Estimates, from a fitted model

Columns: ML-estimated thermal conductivity [W m⁻¹ K⁻¹]; ML-estimated volume per atom [Å³]
As10 Be3 Ge3 Sn6 | 2.63 22.9
Li$_{0.5}$Ge$_{0.98}$Sn$_{0.02}$Pb$_{1.75}$S$_{4}$ | 0.66 24.0
Hg$_{0.94}$Be$_{0.06}$Te | 1.00 32.7
Ca6 Co4 O24 Si3 Zr3 | 2.87 11.54
I1 Pr1 Si1 | 11.6 29.1
Bi1 Ca1 F1 Pb1 S3 | 0.92 23.1
HC$_{12}$Br$_{10}$N | 1.73 19.65
Ba3Li3SbN2 | 1.46 23.2